Machine-learning estimates (not simulated directly):

Na3Bi2YSe6 [C2/m] | ML-r2SCAN + SOC | bandgap (r2SCAN, SOC included): 1.5 eV
Ti2Ru2InSb [I-42d] | ML-r2SCAN + SOC | bandgap (r2SCAN, SOC included): 0.5 eV
ZnAl4As4Te [R3m] | ML-r2SCAN + SOC | bandgap (r2SCAN, SOC included): 1.4 eV
BaB2Se4 [Cccm] | ML-r2SCAN + SOC | bandgap (r2SCAN, SOC included): 1.9 eV
Cs2SrYTlCuCl11 [P21/c] | ML-r2SCAN + SOC | bandgap (r2SCAN, SOC included): 0.7 eV
CsSbF6 [Ia-3] | ML-r2SCAN + SOC | bandgap (r2SCAN, SOC included): 6.3 eV
V2Sn2IrF17 [Pm] | ML-r2SCAN + SOC | bandgap (r2SCAN, SOC included): 0.7 eV
CaMgSn2S6 [C2/c] | ML-r2SCAN + SOC | bandgap (r2SCAN, SOC included): 1.8 eV
Mg3ZnSe4 [Pmn21] | ML-r2SCAN + SOC | bandgap (r2SCAN, SOC included): 2.9 eV
NaBaSiF7 [Pnma] | ML-r2SCAN + SOC | bandgap (r2SCAN, SOC included): 8.1 eV
Sr2Pa2O7 [Fd-3m] | ML-r2SCAN + SOC | bandgap (r2SCAN, SOC included): 2.5 eV
CdC4Br2H4F2 [C2/m] | ML-r2SCAN + SOC | bandgap (r2SCAN, SOC included): 3.9 eV
LaNbO4 [I41md] | ML-r2SCAN + SOC | bandgap (r2SCAN, SOC included): 3.3 eV
AuScF6 [P21/m] | ML-r2SCAN + SOC | bandgap (r2SCAN, SOC included): 2.3 eV
Hf3TiO2N4 [Ibca] | ML-r2SCAN + SOC | bandgap (r2SCAN, SOC included): 1.7 eV
SiF3 [P42/mcm] | ML-r2SCAN + SOC | bandgap (r2SCAN, SOC included): 5.9 eV
(N2H5)2(S6O4Cl2) [P21/c] | ML-r2SCAN + SOC | bandgap (r2SCAN, SOC included): 3.1 eV
Ge13H22C10N2O8 [Fddd] | ML-r2SCAN + SOC | bandgap (r2SCAN, SOC included): 2.8 eV
Cs3RbAl6V2Se6O10 [Imm2] | ML-r2SCAN + SOC | bandgap (r2SCAN, SOC included): 2.0 eV
Sr4ZrN4 [P-1] | ML-r2SCAN + SOC | bandgap (r2SCAN, SOC included): 1.3 eV
Rb2CuH11C12N9 [Imma] | ML-r2SCAN + SOC | bandgap (r2SCAN, SOC included): 1.6 eV
Be2P2S6 [R-3] | ML-r2SCAN + SOC | bandgap (r2SCAN, SOC included): 2.9 eV
C2H4Br4O3S [P21/c] | ML-r2SCAN + SOC | bandgap (r2SCAN, SOC included): 3.8 eV
Si2H6Se [P43212] | ML-r2SCAN + SOC | bandgap (r2SCAN, SOC included): 4.2 eV
BiMnO2F [Cm] | ML-r2SCAN + SOC | bandgap (r2SCAN, SOC included): 1.3 eV
Ca5Hg5H12N4O10 [P-1] | ML-r2SCAN + SOC | bandgap (r2SCAN, SOC included): 2.2 eV
KHgI3·H2O [Pna21] | ML-r2SCAN + SOC | bandgap (r2SCAN, SOC included): 2.0 eV
AuC3SH5Cl [P21/m] | ML-r2SCAN + SOC | bandgap (r2SCAN, SOC included): 3.2 eV
CsYBeCl6 [P-31c] | ML-r2SCAN + SOC | bandgap (r2SCAN, SOC included): 5.5 eV
KCaYCl6 [P-31c] | ML-r2SCAN + SOC | bandgap (r2SCAN, SOC included): 5.8 eV
TlGeBr3 [Pm-3m] | ML-r2SCAN + SOC | bandgap (r2SCAN, SOC included): 0.6 eV
SrCaHgSb2 [Cmc21] | ML-r2SCAN + SOC | bandgap (r2SCAN, SOC included): 0.3 eV